Calculated results with some random noise added

Q: What does approximate HSE06 give for the first-neighbour pair formed by Cl occupying one O site and a single Zr atom replacing Al in alpha-Al2O3 (R-3c)?
A: The defect-pair binding energy for Cl_O(+1) + Zr_Al(+1) → Cl_O–Zr_Al(+2) is -0.24 eV.

Q: What does approximate HSE06 give for the Y_Zr-H_i pair in monoclinic ZrO2 (P21/c)?
A: The +1/0 level, VBM-referenced is 0.27 eV.